Machine-learning estimates, not calculations

We ran ML-estimated r²SCAN+rVV10 on titanium aluminide (101) on scandium oxide (110) (remark: this method failed a lab check: a work of adhesion's change between two substrates) and found that its work of separation W<sub>sep</sub> is 1.58 J m-2.
When a film of antifluorite dirhodium phosphide (110) on hexagonal titanium(10-11) is calculated with ML-estimated r²SCAN+rVV10, the work of separation W<sub>sep</sub> is 4.63 J m-2.
We ran ML-estimated r²SCAN+rVV10 on a film of cubic rubidium chloride (100) on X<sub>1</sub>-La<sub>2</sub>SiO<sub>5</sub>(100) and found that its work of separation W<sub>sep</sub> is 0.57 J m-2.
When a film of hexagonal Pt<sub>2</sub>B(0001) on orthorhombic dinickel germanide (001) is calculated with ML-estimated r²SCAN+rVV10, the work of separation W<sub>sep</sub> is 3.65 J m-2.